Output of a DFT surrogate

1. Na6AtBr5 (space group C2/m, no. 12): ML-r2SCAN+rVV10 effective mass of electrons 0.3 m₀
2. Nb17W3O34 (space group P1, no. 1): ML-r2SCAN+U effective mass of electrons 8 m₀
3. CsCoScF6 (space group C2/m, no. 12): ML-r2SCAN+U effective mass of electrons 33 m₀
4. OsCl3F (space group Pmma, no. 51): ML-r2SCAN+rVV10 effective mass of electrons 5 m₀
5. C18H16N2O6 (space group P-1, no. 2): ML-r2SCAN+rVV10 effective mass of electrons 5 m₀
6. SrB4O7 (space group Pmn21, no. 31): ML-r²SCAN effective mass of electrons 1.4 m₀
7. FeSi16C15 (space group Cm, no. 8): ML-r²SCAN effective mass of electrons 1.2 m₀
8. RbKCo2Cl8 (space group R-3m, no. 166): ML-r2SCAN+U+rVV10 effective mass of electrons 24 m₀
9. Tl5InI6 (space group C2/m): ML-r2SCAN+rVV10 effective mass of electrons 0.3 m₀
10. Ti3Al2Ni2Ge2O14 (space group C2): ML-r2SCAN+U effective mass of electrons 7 m₀
11. Sr2BiTaO6 (space group R-3): ML-r²SCAN effective mass of electrons 0.7 m₀
12. InAlF4 (space group C2/m, no. 12): ML-r²SCAN effective mass of electrons 0.7 m₀